SrLu₆Ga₄ in P-6m2 | ML-r²SCAN | interband ε_2 averaged over 800–2500 nm 32.0
Au₅Sb in C2/m | ML-r²SCAN | interband ε_2 averaged over 800–2500 nm 49.1
Mg₈Ni₂Au in C2/m | ML-r²SCAN | interband ε_2 averaged over 800–2500 nm 42.0
In₄NiCu in P4/mcc | ML-r²SCAN | interband ε_2 averaged over 800–2500 nm 51.0
Y₂PdGa₅ in I4mm | ML-r²SCAN | interband ε_2 averaged over 800–2500 nm 45.9
LaY₂In₆As₆ in Pmmm | ML-r²SCAN+rVV10 | interband ε_2 averaged over 800–2500 nm 19.1
La₂CuNi₄Ga₃ in P-4m2 | ML-r²SCAN | interband ε_2 averaged over 800–2500 nm 38.9
Sc3Ru3SiSn2 in P-62m | ML-r²SCAN | interband ε_2 averaged over 800–2500 nm 18.6
Y₄InTe₃ in Cmmm | ML-r²SCAN+rVV10 | interband ε_2 averaged over 800–2500 nm 14.4
Ca₂RhPdAl₄ in Amm2 | ML-r²SCAN | interband ε_2 averaged over 800–2500 nm 31.8
Zr₂Te₃ in R-3m | ML-r²SCAN+rVV10 | interband ε_2 averaged over 800–2500 nm 16.1
SrRhSb₂ in Cmcm | ML-r²SCAN+rVV10 | interband ε_2 averaged over 800–2500 nm 24.9